ML-r2SCAN+rVV10 predicts that the (010) surface plane of RbAgZrSe₃ (P2₁/m) (from the bulk band edges) has an ionization energy of 2.85 eV. ML-DFT-r2SCAN gives the (213̄0) surface plane of beryllium telluride (BeTe) (P6₃mc) (from the bulk band edges) an ionization energy of 5.29 eV.